These calculated values have been blurred a little, so none is exact

formula & space group & system & functional & remark & result \\
\hline
alpha-quartz SiO2 & P3221 & C on Si's site next to Ga on Si's site & approximate HSE06 & - & 0/-1 charge-state transition energy above the VBM 2.28 eV \\
hexagonal La2O3 & P-3m1 & interstitial O directly beside substitutional Si on the La site & approximate HSE06 & - & (+3/+2) level measured from the valence band maximum 0.38 eV \\
anatase TiO2 & - & substitutional Mg on the Ti site in the first coordination shell of Mg substituting for Ti & approximate HSE06 & the host may rearrange around Mg_Ti–Mg_Ti(-1) & -1/-4 level, VBM-referenced 1.56 eV \\
molybdenite (MoS2) & P63/mmc & complex of the Mo vacancy and a single Mo vacancy at nearest-neighbour separation & approximate HSE06 & v_Mo–v_Mo(-3) may not be converged; v_Mo–v_Mo can rearrange into a lower defect & ε(-2/-3) referenced to the valence band edge 1.6 eV \\
β-Ga2O3 & - & Li_Ga-V_O pair & approximate HSE06 & - & ε(+1/0) above the valence band maximum 0.91 eV \\
4H-SiC & - & nearest-neighbour pair of Ga substituting for Si and the Si monovacancy & approximate HSE06 & Ga_Si–v_Si(+1) can rearrange into a lower defect; Ga_Si–v_Si(0) can rearrange into a lower defect; Ga_Si–v_Si can rearrange into a lower defect; at or just beyond a band edge in HSE06 & transition level for +1/0 relative to the VBM -0.32 eV \\
tetragonal rutile SnO2 & - & Ta at a site normally held by Sn in the first coordination shell of substitutional Zn on the Sn site & approximate HSE06 & - & energy of the +1/0 transition above the valence band top 0.09 eV \\
wurtzite AlN & - & first-neighbour pair formed by Ga on the Al sublattice and a single Hf atom replacing Al & approximate HSE06 & - & transition level above valence band (0/-1) 5.16 eV \\
HfZrO4 & Pc & La_Hf substitution, an ordered alloy & approximate HSE06 & - & thermodynamic 0/-1 level above the valence band 1.09 eV \\
silicon & - & single Te atom replacing Si paired with one Te atom in place of a host Si atom at nearest-neighbour distance & approximate HSE06 & - & thermodynamic +2/+1 level above the valence band 1.3 eV \\
diamond-cubic Ge & Fd-3m & complex of B at a Ge site and a missing Ge atom & approximate HSE06 & - & thermodynamic charge transition level (-2/-3) from the valence band 0.65 eV \\
monoclinic ZrO2 & P21/c & Mg_Zr substitution paired with yttrium at a zirconium site & approximate HSE06 & the host may rearrange around Mg_Zr–Y_Zr(+1) & +1/0 level relative to the VBM 0.6 eV \\
sapphire (Al2O3) & - & H_i-O_i pair & approximate HSE06 & - & +1/-1 charge-state transition energy above the VBM 3.66 eV \\
hafnon, HfSiO4 & - & vacancy on the Hf site & approximate HSE06 & the host may rearrange around v_Hf(+1) & +1/0 level, VBM-referenced 0.56 eV \\
h-BN & P63/mmc & nearest-neighbor pair of a vacant B site and substitutional Si on the B sublattice & approximate HSE06 & Si_B–v_B(+1) has rearranged away from the named sites & thermodynamic +1/0 level above the valence band 2.04 eV \\
β-Si3N4 & - & Al on the Si sublattice paired with the Ge-on-Si substitution at nearest-neighbour distance & approximate HSE06 & Al_Si–Ge_Si(-3) has rearranged away from the named sites; some electrons of Al_Si–Ge_Si(-3) may be the host's own & -1/-3 level, VBM-referenced 5.82 eV \\
InGaZnO4 & P2/m & Ga_Zn-V_In complex, an ordered alloy & approximate HSE06 & the host may rearrange around Ga_Zn–v_In(+1); Ga_Zn–v_In can rearrange into a lower defect & +1/-1 thermodynamic level (from VBM) 0.35 eV \\
monoclinic HfO2 & - & F_O-Y_Hf pair & approximate HSE06 & - & +1/0 ionization level above the VBM 0.6 eV \\
MgO & Fm-3m & nearest-neighbor pair of the magnesium vacancy and sodium in place of one magnesium atom & approximate HSE06 & - & transition level above valence band (0/-1) 0.97 eV \\
rutile GeO2 & - & nearest-neighbour pair of As substituting for Ge and the N_O substitutional defect & approximate HSE06 & - & transition level for +1/0 relative to the VBM 1.47 eV \\
diamond & - & vacancy on the C sublattice adjacent to an empty C lattice site & approximate HSE06 & - & -1/-2 thermodynamic level (from VBM) 3.47 eV \\